* YbRh2Al3 [P6/mmm, hexagonal]: ML-r²SCAN mean sound speed 3.20 km/s
* Zr2Sc2Ag3 [P213]: ML-r²SCAN mean sound speed 2.40 km/s